Zn$_{3}$Ba$_{3}$B$_{2}$O (space group I4/mcm, #140) by ML-r²SCAN → formation energy per atom -0.65 eV/atom
GaN (10$\bar{1}$0)–PdH interface by ML-r²SCAN → specific interface energy γ$_{i}$ 0.83 J/m2
Tl$_{4}$Zr$_{3}$HfC$_{3}$ (space group R$\bar{3}$m, #166) by ML-r²SCAN → bulk resistivity at room temperature 19.2 μΩ·cm
ZnSe0.3125Te0.6875/In0.3125Al0.6875Sb on In0.125Ga0.875Sb(001) by ML-HSE06+SOC (remark: this method failed a lab check) → barrier height for electrons going from ZnSe$_{0.3125}$Te$_{0.6875}$ to In$_{0.3125}$Al$_{0.6875}$Sb 0.39 eV
YbAl2Ge2P4Pd8 (space group P6/mmm) by ML-r²SCAN → plasma frequency ω$_{p}$ 3.57 eV
Im$\bar{3}$m Na (110)/F$\bar{4}$3m HoNiSb (110) junction by ML-r²SCAN+rVV10 (remark: this method failed a lab check) → work of separation W$_{sep}$ 1.04 J/m2
a-Ta$_{0.66}$La$_{0.34}$O$_{x}$ by ML-r²SCAN+rVV10 (remark: a learned potential made the glass) → elastic modulus (E) 85 GPa
InAlP$_{2}$ (001)–Ir$_{2}$Si interface by ML-r²SCAN → specific interface energy γ$_{i}$ 0.73 J/m2
LaMg$_{11}$Si$_{4}$Ir$_{5}$ (space group P4/nmm, #129), (0 0 1) slab by ML-r²SCAN → surface energy 0.77 J/m2
Sc$_{2}$LaSe$_{4}$ (space group Cmcm, #63), (1 3 0) slab by ML-r²SCAN → surface energy 0.49 J/m2
Bi$_{2}$Hf$_{2}$B$_{6}$O$_{15}$ (space group P1, #1) by ML-r²SCAN → shear modulus G 36.6 GPa
Zn$_{3}$NiTi$_{2}$ (space group P6$_{3}$/mmc, #194), (10$\bar{1}$0) slab by ML-r²SCAN → surface energy 1.74 J/m2